formula & space group & method & highest lattice vibrational frequency [cm-1] \\
\hline
Ag2 Cd1 Sn1 Te4 & I$\bar{4}$ & ML-r2SCAN+rVV10 & 185 \\
Bi2 Pd8 Si1 & C2/m & ML-r2SCAN & 333 \\
O4 S1 Sr5 & Immm & ML-r2SCAN+rVV10 & 483 \\
CdGa4P4Te & R3m & ML-r2SCAN & 387 \\
B1 Br2 C1 Ca3 Sb1 & Pnma & ML-r2SCAN & 1257 \\
C1 Ge1 & P3m1 & ML-r2SCAN & 895 \\
Nb1 S3 & P2$_{1}$/m & ML-r2SCAN+rVV10 & 533 \\
F5 K1 Na1 Tm1 & P2$_{1}$/c & ML-r2SCAN & 495 \\
Sc3 Zn5 & Cmcm & ML-r2SCAN & 257 \\
Ba4InVO8 & Cmmm & ML-r2SCAN & 765 \\
Cr2 O7 V1 Zr1 & C2 & ML-r2SCAN+U & 817 \\
Cd1 O6 Pa1 Rb5 & Cc & ML-r2SCAN & 597 \\